Machine-learning estimates for known or invented materials:

When Cccm SrGa₂Te₄ (010) deposited on I4̄2d CuGaSe₂ (101) is calculated with ML-r2SCAN+rVV10 (remark: this method failed a lab check), the interfacial work of separation is 0.45 J/m2.